Values estimated by a neural network for possibly hypothetical materials:

largely disordered CaZr on amorphous ZrO2 with 4.5 O/nm² between them / ML-DFT (r2SCAN) (remark: a learned potential made the glass) / rigid work of separation 4.10 J/m^2
β-Ga2O3(100) covered by ScGa3 / ML-r2SCAN with HSE06 band edges (remark: this method failed a lab check) / ΦBn 0.05 eV
cubic ordered MgSb0.125As0.875 (space group F-43m), magnesium vacancy hopping, ion charge: 3, path: the easiest / ML-HSE06 on a learned potential's paths / diffusion barrier 0.70 eV
Ir3Te4 (space group Fd-3m), (311) surface / ML-DFT (r2SCAN) / E_vac − EF 4.68 eV
rhombohedral Nb3O19Rb2V3W (space group R-3) / ML-DFT (r2SCAN) (remark: without LO-TO splitting) / highest phonon wavenumber at q = 0 (without LO–TO splitting) 1053 cm⁻¹
ZrIr3 on GaP(001) / ML-DFT (r2SCAN) / interface energy E_int 0.34 J/m^2
a-Ga0.2As0.05Te0.14Se0.61 / ML-r2SCAN+rVV10 (remark: a learned potential made the glass) / dens. 4.74 g/cc
YHgIn (space group P63/mmc) / ML-DFT (r2SCAN) / formation energy -0.54 eV atom⁻¹
cubic GeNb (space group P213) / ML-DFT (r2SCAN) / shear modulus μ 84 GPa
cubic Cs5K5O (110) (space group P-43m) / ML-DFT (r2SCAN) / E_vac − EF 1.93 eV
tetragonal ordered SmAs0.5P0.5 (space group I-42d) / ML-r2SCAN+rVV10 (remark: without LO-TO splitting) / highest phonon wavenumber at q = 0 (without LO–TO splitting) 263 cm⁻¹
Pt3Sn(111) on LiF(001) (rock salt structure) / ML-r2SCAN+rVV10 with HSE06 band edges / ΦBn 6.44 eV
tetragonal Au12BaCuGeY2 (space group P4/mmm) / ML-DFT (r2SCAN) / formation energy -0.45 eV atom⁻¹
tetragonal MgSb5Ta4 (001) (space group I4/m) / an ML model of the study of adsorption in HSE06+D4 (starting from r2SCAN's structures) / HSE06+D4 adsorption energy of nitrogen -1.02 eV
orthorhombic Ac3BN2O3 (100) (space group Pnma), from the bulk band edges / ML-DFT (r2SCAN) / ionization energy 3.74 eV
tetragonal Al10Mn3Pd2Sc8Zn7 (space group P4/mmm) / ML-DFT (r2SCAN) / shear modulus μ 59 GPa
orthorhombic Au2In3Pd2 (041) (space group Cmmm) / ML-DFT (r2SCAN) / surface energy σ 0.79 J/m^2
tetragonal GaPd6Ta (110) (space group P4/mmm) / ML-DFT (r2SCAN) / E_vac − EF 4.36 eV
Sc2InB (space group P63/mmc), In and Sc on each other's sites, charge: 0 / ML-DFT (r2SCAN) / E_f (close antisite pair) 2.81 eV
tetragonal AsDy3 (space group P4/nmm) / ML-DFT (r2SCAN) / shear modulus μ 38.6 GPa
junction between CdSTe (37.5% Te) and InGaP (93.75% In), pseudomorphic on AlP0.3125Sb0.6875(001) / ML-HSE06+SOC (remark: this method failed a lab check) / ΔEv (CdS0.625Te0.375 relative to In0.9375Ga0.0625P) 0.00 eV
amorphous Cu83Y17 oxide / ML-r2SCAN with HSE06's shift (remark: a learned potential made the glass; this method failed a lab check) / predicted Tauc bandgap Eg 3.35 eV
tetragonal Al2BaO6Te (111) (space group P4mm) / ML-DFT (r2SCAN) / ionization energy 5.54 eV
monoclinic IrO4Pu (10-1) (space group P21/c) / ML-DFT (r2SCAN) / surface energy σ 1.41 J/m^2
triclinic ordered Hf0.25Zr0.75O2 (space group P1), hafnium interstitial / ML-r2SCAN with HSE06 band edges (remark: further charges may be stable) / (+/0) level relative to the valence band maximum 4.20 eV
monoclinic La2ScSe6Y (space group Cm) / ML-r2SCAN+rVV10 (remark: without LO-TO splitting) / highest phonon wavenumber at q = 0 (without LO–TO splitting) 247 cm⁻¹
a-La0.74Si0.26O1.63 / ML-hybrid DFT (HSE06) (remark: a learned potential made the glass) / predicted bandgap energy with band tails included 5.23 eV
CeAs3O6 (space group Cmcm) / ML-r2SCAN+rVV10 / shear modulus μ 21.3 GPa
TiN(100)/tetragonal ZrO2(001) interface / ML-r2SCAN+rVV10 with HSE06 band edges (remark: this method failed a lab check) / ΦBn 0.86 eV
tetragonal AsCuGa2Se2 (space group I-4m2) / ML-DFT (r2SCAN) / mean linear CTE at 300 K 8.5 ×10⁻⁶ K⁻¹
orthorhombic BO6Sc3 (space group Cmc21), vacancy on the scandium sublattice / ML-r2SCAN with HSE06 band edges (remark: further charges may be stable) / (+/0) level relative to the valence band maximum 0.98 eV
orthorhombic CaPo2Sr3Te2 (space group Pnma), at 300 K / ML-DFT (r2SCAN) / phonon thermal conductivity of the isotopically pure crystal 2.52 W m-1 K-1